Estimated by a model fitted to DFT

film of HfW$_{2}$ (100) [Fd$\bar{3}$m] on SrBi$_{2}$Ta$_{2}$O$_{9}$ (100) [Cmc2$_{1}$] by ML-r2SCAN+rVV10 (remark: this method failed a lab check: work of separation) → work per unit area to separate the interface into two free surfaces 4.74 J/m²
film of W (100) [Im$\bar{3}$m] on AuSn$_{4}$ (010) [Ccce] by ML-r2SCAN+rVV10 → work per unit area to separate the interface into two free surfaces 3.17 J/m²